Note: every value here is a machine-learned estimate of the named method's result; none was calculated or measured. Some random noise has been added.

System: the interface between Al (001) and C54-structured TiSi2 (111) containing 1.0e15 P atoms per square centimetre (remark: this method has passed no lab check, and failed one on pairs that react); functional: ML-estimated r2SCAN+rVV10; relaxed work of separation (impurity left on the energetically preferred surface): about 1.35 J m⁻².
Checked the ML-estimated r2SCAN+rVV10 relaxed separation work (lower of the values for leaving the impurity on the film or on the substrate) for an overlayer of Pd (001) on SnO2 (110) with 1.2e15 B atoms per square centimetre at the buried interface (remark: this method failed a lab check: a work of adhesion's change between two substrates) and got 1.9 J m⁻².
For a system consisting of Cu (111) bonded to HfN (001) with F at 7.8 atoms per nm² in between (remark: not checked against measurements), the ML-estimated r2SCAN meta-GGA relaxed work of separation (cost per unit area of detaching the film, with the impurity on the more favourable face) is 0.5 J m⁻².
With ML-estimated r2SCAN meta-GGA, the separation energy per unit area (after relaxation, impurity kept on the side that minimizes the energy) for Ag (111) on Ti-ended Ti5Si3 (0001) with N at 0.43 monolayer coverage between them (remark: not checked against measurements) is about 0.6 J m⁻².
The value we adopt for the ML-estimated r2SCAN meta-GGA work of separation after relaxation of a film of Ag (111) on Ti-ended Ti2AlC (0001) with 9.3 atoms/nm² of S at the interface (remark: not checked against measurements) is 0.83 J m⁻².
Within the ML-estimated r2SCAN+rVV10 approximation, the work of separation (relaxed separated slabs minus the joined interface, per unit area, with the impurity on its preferred side) for an overlayer of Ag (111) on tetragonal zirconia-structured ZrO2 (001) with an amount of Cl equivalent to 0.83 ML at the buried interface (remark: this method failed a lab check: a work of adhesion's change between two substrates) takes the value 0.50 J m⁻².
The relaxed work of adhesion that ML-estimated r2SCAN+rVV10 assigns to the Rh (111)-on-rutile-structured TiO2 (101) interface carrying an amount of N equivalent to 1/2 ML (remark: this method failed a lab check: a work of adhesion's change between two substrates) is about 0.6 J m⁻².
If you need the work of adhesion (energy per area to part the interface into relaxed surfaces, leaving the impurity where the energy is lower) for Zr (0001) on Ti-ended TiB2 (0001) with 12.6 C atoms per square nanometre where the two meet (remark: this method has passed no lab check, and failed one on pairs that react), ML-estimated r2SCAN+rVV10 gives about 5.4 J m⁻².
For a film of Ag (111) on LaAlO3 (10-14) with O at a dose of 1.1e15 cm^-2 at the interface (remark: not checked against measurements), the separation energy per unit area (after relaxation, impurity kept on the side that minimizes the energy) at the ML-estimated r2SCAN meta-GGA level of theory is 1.2 J m⁻².
Checked the ML-estimated r2SCAN+rVV10 relaxed work of separation for an interface holding H at an areal density of 2.4 nm^-2 between Cr (110) and rock salt-structured TaN (110) (remark: this method has passed no lab check, and failed one on pairs that react) and got 3.64 J m⁻².
The short answer is that the ML-estimated r2SCAN+rVV10 work of separation for the Cu (001)/ZrC (110) stack with Ti at a dose of 3.8e14 cm^-2 between the layers (remark: this method has passed no lab check, and failed one on pairs that react) is 2.95 J m⁻².
We report the ML-estimated r2SCAN+rVV10 work of separation for Pd (001) in contact with MoC (10-10) across an interface containing C at 1.00 monolayer coverage (remark: this method has passed no lab check, and failed one on pairs that react) as 3.61 J m⁻².
The value we adopt for the ML-estimated r2SCAN+rVV10 interfacial work of separation of Bi (0001) on LaB6 (111) with F at 6.7 atoms per nm² where the two meet (remark: this method has passed no lab check, and failed one on pairs that react) is 0.5 J m⁻².
